Estimates from a network trained on simulations (not simulated directly):

At the ML-r2SCAN+rVV10 level, amorphous 53.3TiO2–18.3Al2O3–28.4HfO2 (mol%) (remark: a learned potential made the glass) shows a formation energy of -3.39 eV atom⁻¹. According to ML-r2SCAN+rVV10, a-Ti0.67Sc0.27Al0.06O1.289N0.364 (remark: a learned potential made the glass) has a formation energy of -3.03 eV atom⁻¹. According to ML-r2SCAN+rVV10, a-Zr78N22 (3.156 g/cm3) (remark: a learned potential made the glass) has a formation energy of -0.42 eV atom⁻¹. According to ML-r2SCAN+rVV10, a-Si17Te52Se31 (remark: a learned potential made the glass) has a formation energy of -0.09 eV atom⁻¹. According to ML-r2SCAN+rVV10, amorphous Si64Se36 (remark: a learned potential made the glass) has a formation energy of -0.11 eV atom⁻¹. According to ML-r2SCAN+rVV10, a-Ge30Se34Sb36 (remark: a learned potential made the glass) has a formation energy of -0.03 eV atom⁻¹. At the ML-r2SCAN+rVV10 level, a-B53Si40H7 (1.824 g/cm3) (remark: a learned potential made the glass) shows a formation energy of 0.33 eV atom⁻¹. According to ML-DFT (r2SCAN), amorphous Fe67B22Bi11 alloy (remark: a learned potential made the glass) has a formation energy of 0.14 eV atom⁻¹. According to ML-r2SCAN+rVV10, amorphous 70.1SiO2–14.9Al2O3–14.9B2O3 (mol%) (remark: a learned potential made the glass) has a formation energy of -2.90 eV atom⁻¹. According to ML-DFT (r2SCAN), amorphous Ni81La13Nb6 alloy (remark: a learned potential made the glass) has a formation energy of -0.09 eV atom⁻¹. According to ML-r2SCAN+rVV10, a-Si0.88B0.12O1.798N0.095 (remark: a learned potential made the glass) has a formation energy of -2.81 eV atom⁻¹. According to ML-r2SCAN+rVV10, a-Ge23Te58Se19 (remark: a learned potential made the glass) has a formation energy of 0.00 eV atom⁻¹. At the ML-r2SCAN+rVV10 level, a-Hf48Se41Te11 (remark: a learned potential made the glass) shows a formation energy of -1.07 eV atom⁻¹. At the ML-DFT (r2SCAN) level, amorphous Co67Mo20La8Ni5 (remark: a learned potential made the glass) shows a formation energy of 0.19 eV atom⁻¹. According to ML-r2SCAN+rVV10, a-Hf0.7Nb0.14Al0.11Bi0.05O0.137N1.235 (remark: a learned potential made the glass) has a formation energy of -1.83 eV atom⁻¹. According to ML-r2SCAN+rVV10, amorphous Hf30Al30Sc22Y18 oxynitride with 37% N (remark: a learned potential made the glass) has a formation energy of -2.85 eV atom⁻¹. According to ML-r2SCAN+rVV10, amorphous Sn43Si38In19 oxide (remark: a learned potential made the glass) has a formation energy of -2.18 eV atom⁻¹. At the ML-DFT (r2SCAN) level, amorphous Mo66Si25Zr5W4 (remark: a learned potential made the glass) shows a formation energy of -0.03 eV atom⁻¹. At the ML-r2SCAN+rVV10 level, amorphous Hf38Y37Cu25 oxide (remark: a learned potential made the glass) shows a formation energy of -3.34 eV atom⁻¹. At the ML-r2SCAN+rVV10 level, a-Si0.83Y0.17O0.606N0.872 (remark: a learned potential made the glass) shows a formation energy of -1.94 eV atom⁻¹. At the ML-r2SCAN+rVV10 level, amorphous Zr52Si48 oxide (remark: a learned potential made the glass) shows a formation energy of -3.29 eV atom⁻¹. According to ML-r2SCAN+rVV10, a-Al80N14H6 (2.501 g/cm3) (remark: a learned potential made the glass) has a formation energy of -0.15 eV atom⁻¹. At the ML-r2SCAN+rVV10 level, a-S24Ge18Se58 (remark: a learned potential made the glass) shows a formation energy of -0.10 eV atom⁻¹. At the ML-r2SCAN+rVV10 level, amorphous 57MgO–43ZrO2 (mol%) (remark: a learned potential made the glass) shows a formation energy of -3.30 eV atom⁻¹.